Calculated results with some random noise added

{"compound": "monoclinic HfO2", "system": "Ti on Hf's site next to Zr on Hf's site", "method": "approximate HSE06", "complex binding energy with E_F at the host's own trapped hole's level [eV]": 0.36}